Estimates for ideal, clean interfaces

1. Po (100) on top of HfIr3 (100): surrogate r2SCAN+rVV10 interfacial work of separation 2.57 J/m²
2. ZrMo2 (111) on top of YFeO3 (110): surrogate r2SCAN+rVV10 (remark: this method failed a lab check: work of separation) interfacial work of separation 3.5 J/m²
3. BaSb2O6 (11-20) on top of Ge4As2Te7 (0001): surrogate r2SCAN+rVV10 interfacial work of separation 0.33 J/m²
4. BiTi8O7 (010) on top of RuB2 (100): surrogate r2SCAN+rVV10 interfacial work of separation 2.59 J/m²